Estimated by a model fitted to DFT

estimated HSE06 run on polar orthorhombic HfO2, nearest-neighbour configuration of Ta on the Hf sublattice and a single Nb atom replacing Hf (remark: shallow levels aren't counted) finished: energy of the 0/-1 transition above the valence band top = 4.77 eV
ML-HSE06 run on α-Al2O3, substitutional Ti on the Al sublattice beside Be substituting for Al (remark: shallow levels aren't counted) finished: energy of the 0/-1 transition above the valence band top = 4.63 eV
ML-HSE06 run on 3C-SiC [F-43m], one Cl atom in an interstitial position directly beside Cr at a site normally held by Si (remark: shallow levels aren't counted) finished: E(+1/-1) − E_VBM = 2.04 eV